# Predictions of a model fitted to DFT

| Compound | Functional | Remark | Result |
|---|---|---|---|
| InₓAl₁₋ₓP (x = 0.375)/Si heterojunction on a (001) GaAs substrate | ML-HSE06 + SOC | this method failed a lab check | conduction band offset (Si relative to In₀.₃₇₅Al₀.₆₂₅P) -0.57 eV |
| HgₓZn₁₋ₓS (x = 0.3125)/AlₓIn₁₋ₓAs (x = 0.9375) heterojunction on a (001) GaAs substrate | ML-HSE06 + SOC | this method failed a lab check | conduction band offset (Al₀.₉₃₇₅In₀.₀₆₂₅As relative to Hg₀.₃₁₂₅Zn₀.₆₈₇₅S) 0.70 eV |
| In0.5625Al0.4375As0.4375Sb0.5625/GaSb on InP(001) | ML-HSE06 + SOC | this method failed a lab check | conduction band offset (GaSb relative to In₀.₅₆₂₅Al₀.₄₃₇₅As₀.₄₃₇₅Sb₀.₅₆₂₅) 0.17 eV |
| InₓGa₁₋ₓAs (x = 0.375)/Al₀.₆₈₇₅Ga₀.₃₁₂₅As₀.₁₂₅Sb₀.₈₇₅ heterojunction on a (001) InSb substrate | ML-HSE06 + SOC | this method failed a lab check | conduction band offset (Al₀.₆₈₇₅Ga₀.₃₁₂₅As₀.₁₂₅Sb₀.₈₇₅ relative to In₀.₃₇₅Ga₀.₆₂₅As) 1.27 eV |